* KGa2S4 [P21/m], (001) surface: ML-r²SCAN ionization potential (IP) 3.51 eV
* Pb$_2$IBrF$_2$ [No. 129], (0 0 1) surface plane: ML-r2SCAN+rVV10 ionization potential (IP) 6.93 eV
* Co(OH)F [No. 160], (01$\bar{1}$2) surface plane: ML-r2SCAN+U ionization potential (IP) 5.25 eV
* Ba$_2$ZnMoO$_6$ [No. 225], (1 0 0) surface plane: ML-r²SCAN ionization potential (IP) 4.12 eV